## Ta7HfMn8O24 (P2, no. 3), neutral O-site vacancy, O-rich conditions
ML-r2SCAN meta-GGA results
formation energy: 5.11 eV

## BaBi2O6 (Fddd), neutral Bi vacancy, Bi-rich
ML-r2SCAN meta-GGA results
formation energy: 7.15 eV

## Pd2Co (Pbca, no. 61), neutral Co-site vacancy, Co-rich conditions
ML-r2SCAN meta-GGA results
formation energy: 1.24 eV

## BaRhIn4 (Pmma), neutral Ba vacancy, Ba-rich
ML-r2SCAN meta-GGA results
formation energy: 2.84 eV